Surrogate-model predictions for possibly hypothetical materials.

1. La₅Pb₂O₁₂(001) surface in C2/m, monoclinic: ML-r2SCAN meta-GGA surface formation energy 0.8 J m⁻²
2. Tl₆Cu₁₆Re₃W₃O₂₆ in R-3, rhombohedral: ML-r2SCAN+U+rVV10 predicted band gap E_g 0.6 eV
3. CuCrO₃ in C2/m, monoclinic: ML-r2SCAN+U shear modulus μ 62 GPa
4. P6₃mc BeO(10-10) on an I4₁/a BaMoO₄(001) substrate, lattice match 3: ML-r2SCAN+rVV10 (remark: this method failed a lab check) interfacial work of separation 1.0 J m⁻²
5. Ti₆Mn₂Cr₃Co₁₄Sb₆Pd₃ in I4mm, tetragonal: ML-r2SCAN meta-GGA shear modulus μ 83 GPa
6. Be6Mo5Ir in Immm, (112) surface: ML-r2SCAN meta-GGA E_vac − E_F 4.8 eV
7. Ca₂SnSbAs in P2₁/m, monoclinic, 300 K: ML-r2SCAN+rVV10 κ_lat without phonon-isotope scattering 1.8 W/(m·K)
8. MgTi₆MoN₈ in Fm-3m, cubic: ML-r2SCAN meta-GGA E_form -1.7 eV/atom
9. Pbcm CaNb₂O₄(010) on a P6₃/mmc AgCoO₂(0001) substrate: ML-r2SCAN+rVV10 (remark: this method failed a lab check) interfacial work of separation 2.4 J m⁻²
10. CdSn₄S₅ in R-3m, rhombohedral: ML-r2SCAN+rVV10 shear modulus μ 31 GPa
11. Sn₂Ge₇Si₆ in C222₁, orthorhombic: ML-r2SCAN meta-GGA static dielectric constant κ 17
12. NaY2Mg2AgAs4 in P1: ML-r2SCAN+rVV10 orientation-averaged linear expansion coefficient α(300 K) 13 ×10⁻⁶ K⁻¹
13. Pt20Te3B6 in Fm-3m, (111) surface: an ML model of the study of adsorption in HSE06+D4 (starting from r2SCAN's structures) OH adsorption energy (HSE06+D4) -0.1 eV
14. MgTaTi₃S₈ in P6₃/mmc, hexagonal: ML-r2SCAN meta-GGA bulk modulus K 61 GPa
15. Ba₂CaMoO₆(112) surface in I4/m, tetragonal, from the bulk band edges: ML-r2SCAN meta-GGA IP 6.0 eV
16. RbSn2MoF8 in P-1: ML-r2SCAN+U, with HSE06's ε∞ static dielectric constant κ 12